Surrogate-model predictions

According to ML-predicted r2SCAN+rVV10, Pm-3m LaMg(110) on Cmc21 Ge2ON2(110) (remark: this method failed a lab check: work of separation) has a work of separation of 3.18 J/m².
At the ML-predicted r2SCAN+rVV10 level, the W5Si3 (101)/Si2N2O (100) interface (remark: this method failed a lab check: work of separation) shows a work of separation of 3.11 J/m².
At the ML-predicted r2SCAN+rVV10 level, the Al (110)/Ho (10-10) interface shows a work of separation of 2.68 J/m².
At the ML-predicted r2SCAN+rVV10 level, the CoGe2 (201)/Ga2AsP (100) [zincblende (110)] interface (remark: this method failed a lab check: work of separation) shows a work of separation of 1.31 J/m².
At the ML-predicted r2SCAN+rVV10 level, the Nb3Sn (111)/Sb (0001) interface shows a work of separation of 2.2 J/m².
At the ML-predicted r2SCAN+rVV10 level, the VB (010)/PtSi (100) interface shows a work of separation of 4.24 J/m².
According to ML-predicted r2SCAN+rVV10, I4/mcm CoSn2(101) on I-42d CaGeN2(110) (remark: this method failed a lab check: work of separation) has a work of separation of 1.12 J/m².
At the ML-predicted r2SCAN+rVV10 level, the Nb5N6 (0001)/PrB6 (111) interface shows a work of separation of 1.93 J/m².